Q: What does ML-r2SCAN give for SrZn4Si12 [Im-3]?
A: The modulus of elasticity in shear is 46.7 GPa.

Q: What does ML-r2SCAN give for trigonal Bi₂Sn₂Se₅ [P3̄m1, trigonal]?
A: The predicted bandgap energy is 0.46 eV.

Task: estimate the ML-r2SCAN result for the crystalline IrC/amorphous HfSiO₄ interface (remark: a learned potential made the glass; this method failed a lab check).
Answer: EWF 4.98 eV

Q: What does ML-r2SCAN give for monoclinic C₁₃H₁₅N₃S [Cc, monoclinic]?
A: The average electron effective mass is 5.8 m_e.